Approximate values from a learned model for materials that may not exist (not calculations)

With ML-r2SCAN meta-GGA, we obtain for Li2CaMgP2O8 (space group R-3m) a conduction-band effective mass of 0.54 m₀.
Calculations on RbKIn2H8 (space group R-3) with ML-r2SCAN meta-GGA yield a conduction-band effective mass of 0.62 m₀.
Calculations on CuAl2SbO6 (space group R3) with ML-r2SCAN+rVV10 yield a conduction-band effective mass of 0.40 m₀.
Calculations on TlScMo2O8 (space group Pnma) with ML-r2SCAN meta-GGA yield a conduction-band effective mass of 2.32 m₀.
With ML-r2SCAN+rVV10, we obtain for C22H13BrN2 (space group P-3c1) a conduction-band effective mass of 4.1 m₀.
With ML-r2SCAN+rVV10, we obtain for Cs2CaHfCl8 (space group P-1) a conduction-band effective mass of 4.4 m₀.
Calculations on ordered CaTe0.5S0.5 (space group P63/mmc) with ML-r2SCAN+rVV10 yield a conduction-band effective mass of 0.47 m₀.
Calculations on ZrMo8O26 (space group P1) with ML-r2SCAN meta-GGA yield a conduction-band effective mass of 1.56 m₀.